Surrogate-model predictions for materials that may not exist.

When a film of Sb3Ru on a-HfO2, with 4.5 interfacial O atoms per nm² is calculated with ML-DFT (r2SCAN) (remark: a learned potential made the glass), the unrelaxed work of separation is 1.8 J/m².